Estimated by a model fitted to DFT

surrogate HSE06 predicts that the S_O-Ti_Hf pair in polar orthorhombic HfO2 (remark: shallow levels aren't counted) has a transition level above valence band (-1/-2) of 5.18 eV. ML-predicted HSE06 predicts that Si on Al's site next to interstitial Be in theta-Al2O3 (remark: shallow levels aren't counted) has a +3/+1 ionization level above the VBM of 4.15 eV. estimated HSE06 gives the 1NN complex of an extra K atom between lattice sites with substitutional Y on the Si site in low quartz (SiO2) (remark: shallow levels aren't counted) a +1/0 ionization level above the VBM of 1.34 eV.